Learned estimates of DFT results for known or invented materials:

[ML-r2SCAN meta-GGA] rhombohedral Ag2 Ge7 Sr3 (R3̄m): predicted band-gap energy = 0.00 eV